Task: estimate the ML-r2SCAN with hybrid band edges result for amorphous NbO1.52N0.65 on a Si substrate (remark: a learned potential made the glass; this method failed a lab check).
Answer: electron barrier -0.16 eV